According to ML-r²SCAN with HSE06 band edges, Ge on Na's site in Na4OsH6 (R-3c) (in the growth that favours it most) (remark: further charges may be stable) has a formation energy with Fermi level in mid gap of 1.99 eV.
At the ML-r²SCAN with HSE06 band edges level, a Cu-on-Ga antisite defect (Cu_{Ga}) in copper gallium selenide (CuGaSe2) (#122) (at the chemical potential limit most favorable to the defect) (remark: further charges may be stable) shows a formation energy with Fermi level in mid gap of 0.10 eV.
At the ML-r²SCAN with HSE06 band edges level, the Sr self-interstitial (Sr_{i}) in Sn3Sr4O10 (#139) (at the chemical potential limit most favorable to the defect) (remark: further charges may be stable) shows a formation energy with Fermi level in mid gap of 1.63 eV.
At the ML-r²SCAN with HSE06 band edges level, the In self-interstitial (In_{i}) in In4Sc3LaO12 (#9) (at the chemical potential limit most favorable to the defect) (remark: further charges may be stable) shows a formation energy with Fermi level in mid gap of 1.96 eV.
According to ML-r²SCAN+rVV10 with HSE06 band edges, a Hg-on-Mg antisite defect (Hg_{Mg}) in ordered Hg0.25Mg0.75S (#31) (at the chemical potential limit most favorable to the defect) (remark: further charges may be stable) has a formation energy with Fermi level in mid gap of 0.10 eV.
According to ML-r²SCAN with HSE06 band edges, a Sb-on-Se antisite defect (Sb_{Se}) in antimony(III) selenide (Sb2Se3) (#162) (at the chemical potential limit most favorable to the defect) (remark: further charges may be stable) has a formation energy with Fermi level in mid gap of 0.49 eV.
According to ML-r²SCAN+rVV10 with HSE06 band edges, a B-on-K antisite defect (B_{K}) in Ag4KBS5 (#19) (at the chemical potential limit most favorable to the defect) (remark: further charges may be stable) has a formation energy with Fermi level in mid gap of 2.72 eV.
According to an ML model of the study of a defect (r²SCAN, against HSE06's band edges), Br at an interstitial site (Br_{i}) in HfCuKS3 (#63) (remark: further charges may be stable) has a defect's formation energy in mid-gap, under the growth that favours it of 3.08 eV.